Estimates from a network trained on simulations for real and hypothetical materials

formula  space group  case  method  result
hexagonal Co2 Ge1 Nb1  P63/mmc, No. 194  -  ML-DFT (r2SCAN)  interband part of Im ε(ω) at a photon energy of 0.5 eV 24.7
rhombohedral Fe47 La4 Mn6 Sm6  R-3m, No. 166  -  ML-DFT (r2SCAN)  universal anisotropy index A^U 0.139
Ni2CoTaO6  R3  -  ML-r2SCAN+U  vibrational Helmholtz free energy at 600 K -28 meV per atom
rhombohedral Bi1 Ca1 O6 Te1  R3m, No. 160  -  ML-DFT (r2SCAN)  elastic modulus c44 52.1 GPa
orthorhombic Hf1 O8 Sn3  Immm, No. 71  -  ML-r2SCAN shifted to the HSE06 gap  direct absorption onset at α = 10 μm⁻¹ 5.37 eV
Li9Y3Pa2Co6Pb4Se27  P-1  -  ML-r2SCAN+rVV10  largest local moment 2.00 μB
monoclinic C15 F8 N2 O1 S1  P21, No. 4  -  ML-r2SCAN+rVV10  average volume per atom 12.1 Å^3/atom
orthorhombic Ba1 La1 Ni1 O3  Cmcm, No. 63  -  ML-DFT (r2SCAN)  m_e*[001] 2.9 m₀
monoclinic Ag1 B1 Cd2 S4  P21/c, No. 14  -  ML-DFT (r2SCAN)  maximum polar LO phonon wavenumber 691 cm⁻¹
orthorhombic Cr1 O8 Sc2 W1  Cmmm, No. 65  -  ML-DFT (r2SCAN)  elastic modulus c66 36.8 GPa
monoclinic Ga1 K3 O8 V2  C2, No. 5  300 K  ML-r2SCAN+U  lattice thermal conductivity κ_L for 100 nm grains 0.76 W/mK
orthorhombic Al1 As3 Ga2  Pmmn, No. 59  -  ML-r2SCAN and r2SCAN+rVV10  ionic permittivity 1.84